Surrogate-model predictions

ML-predicted r2SCAN+rVV10 gives Ba2PbO4(001) grown on V2MoO8(010) a work of separation of 1.11 J/m².
ML-predicted r2SCAN+rVV10 predicts that rhombohedral LaAlO3(10-14) grown on YAlO3(001) has a work of separation of 3.79 J/m².
ML-predicted r2SCAN+rVV10 gives CoSn(10-10) grown on hexagonal GaN(10-10) (remark: this method failed a lab check: work of separation) a work of separation of 1.88 J/m².
ML-predicted r2SCAN+rVV10 predicts that P6/mmm SrPd5(0001) on I-42d CuBSe2(103) (remark: this method failed a lab check: work of separation) has a work of separation of 1.88 J/m².
ML-predicted r2SCAN+rVV10 gives Pbam Ru5Si3(110) on Fdd2 Sr3As4(010) (remark: this method failed a lab check: work of separation) a work of separation of 2.35 J/m².
ML-predicted r2SCAN+rVV10 predicts that Gd2BiO2(001) grown on NdPt2(111) has a work of separation of 2.95 J/m².
ML-predicted r2SCAN+rVV10 predicts that NdCd(110) grown on Ni5Ge3(100) has a work of separation of 3.01 J/m².
ML-predicted r2SCAN+rVV10 gives AlB2-type YSi2(10-11) grown on KPrS2(0001) (remark: this method failed a lab check: work of separation) a work of separation of 0.28 J/m².
ML-predicted r2SCAN+rVV10 predicts that P6322 Ni3N(0001) on P63/mmc NbSe2(0001) has a work of separation of 1.99 J/m².
ML-predicted r2SCAN+rVV10 gives Ir3Ge7(110) grown on NiB(010) a work of separation of 2.26 J/m².
ML-predicted r2SCAN+rVV10 predicts that W5Si3-structured Mo5Si3(101) with a Tl(0001) overlayer (remark: this method has passed no lab check, and failed one on pairs that react) has a work of separation of 1.74 J/m².
ML-predicted r2SCAN+rVV10 predicts that RbLaS2(10-14) grown on KSmS2(10-14) has a work of separation of 0.97 J/m².
ML-predicted r2SCAN+rVV10 predicts that TiN(100) grown on Pb2OClF(111) (remark: this method failed a lab check: work of separation) has a work of separation of 0.88 J/m².
ML-predicted r2SCAN+rVV10 predicts that LiGa(111) grown on SrMg2As2(0001) (remark: this method failed a lab check: work of separation) has a work of separation of 1.27 J/m².
ML-predicted r2SCAN+rVV10 gives Fm-3m NbC(100) on R-3m LiPb(10-11) a work of separation of 1.26 J/m².
ML-predicted r2SCAN+rVV10 predicts that P4132 Ta3Al2C(110) on Pbam Pb3O4(100) (remark: this method failed a lab check: work of separation) has a work of separation of 3.8 J/m².